At the ML-r2SCAN+rVV10 level, Ba(110) on YF3(001) (β-YF3 structure) (remark: this method failed a lab check) shows a W_sep of 0.8 J/m^2.

According to ML-r²SCAN, hexagonal Sc5Si3Ni6AgBi2 [P-6m2, No. 187] has a predicted energy band gap of 0.0 eV.

According to ML-HSE06 with spin–orbit coupling, In0.1875Ga0.8125As0.5625P0.4375/AlAs1−xPx (x = 0.3125), pseudomorphic on AlAs0.875Sb0.125(110) (remark: this method failed a lab check) has a CBO (AlAs0.6875P0.3125 − In0.1875Ga0.8125As0.5625P0.4375) of 0.2 eV.

At the ML-DD-RSH-CAM level, N(S) in orthorhombic CuBi2KS4 [Cmc2_1, No. 36] (remark: further charges may be stable) shows a transition level ε(0/-1) measured from the VBM of 0.7 eV.

According to ML-HSE06 with spin–orbit coupling, In0.125Al0.3125Ga0.5625As/Al0.125Ga0.875P on In0.25Al0.75P(001) (remark: this method failed a lab check) has a VBO (In0.125Al0.3125Ga0.5625As − Al0.125Ga0.875P) of 0.4 eV.

At the ML-r2SCAN+rVV10 with HSE06 band edges level, the tetragonal ZrO2 (001)/tetragonal Cu2ZnSnS4 (100) heterointerface shows a VBO (ZrO2 − Cu2ZnSnS4) of -3.1 eV.

According to ML-RPBE, orthorhombic NiSmH3(001) surface [Cmcm, No. 63] has an energy of hydrogen adsorption with the revised Perdew–Burke–Ernzerhof (RPBE) functional of -0.3 eV.

According to ML-r²SCAN, Ba in dilute solid solution in α-Ta has a solution enthalpy referenced to the pure solute element of 5.0 eV.

According to ML-r2SCAN+rVV10 with HSE06 band edges, scheelite-structured BaWO4 (101) covered by Ni (001) has an electron Schottky barrier of 2.2 eV.

According to ML-r²SCAN, rhombohedral Fe2CsSbO6 [R-3, No. 148] has a shear modulus G of 28 GPa.

According to ML-HSE, N(O) in orthorhombic YOF [Pnma, No. 62] (remark: further charges may be stable) has a transition level ε(+1/0) measured from the VBM of 2.0 eV.

According to ML-r2SCAN+rVV10, orthorhombic In3Zn3V7Te18 [Pmm2, No. 25] has a predicted energy band gap of 0.1 eV.